formula & symmetry & case & functional & remark & result \\
\hline
Pb(001) on PbWO4(001) (scheelite structure) & - & - & ML-r²SCAN+rVV10 with HSE06 band edges & - & Ec − EF at the interface 1.0 eV \\
BeGa5SiBAs8 & P-42m & pair of As_Ga and Ga_As antisite defects, charge: 0 & ML-r²SCAN+rVV10 & - & close anti-site pair energy 2.1 eV \\
LaO2 & C2/m & (100) surface, from the bulk band edges & ML-r2SCAN & - & E_vac − E_VBM 5.4 eV \\
Be9BO9N & Cm & - & ML-r2SCAN & - & electron band mass 0.6 m0 \\
film of CoAs on AlAs(001) & - & - & ML-r2SCAN & - & energy per unit interface area 1.2 J m-2 \\
KLi14Te9 & P222 & - & ML-r2SCAN & - & estimated energy band gap 0.0 eV \\
KNb6P8 & P-6 & - & ML-r2SCAN & - & resistivity ρ at 300 K 131 uOhm cm \\
bilayer of GeTe2 & - & - & ML-r²SCAN+rVV10 & this method failed a lab check & separation energy per unit area 0.33 J m-2 \\
Hf & P63/mmc & Mo as a dilute alloying solute & ML-r2SCAN & - & ΔH_sol (elemental solute reference) 1.2 eV \\
Cd(0001)/ThO2(110) (fluorite structure) interface & - & - & ML-r²SCAN+rVV10 with HSE06 band edges & - & Ec − EF at the interface 2.9 eV \\
BiZnGaS4 & P212121 & - & ML-r2SCAN & - & static relative permittivity 17 \\
bilayer of Pt2TlSe3 & - & - & ML-r²SCAN+rVV10 & this method failed a lab check & separation energy per unit area 0.48 J m-2 \\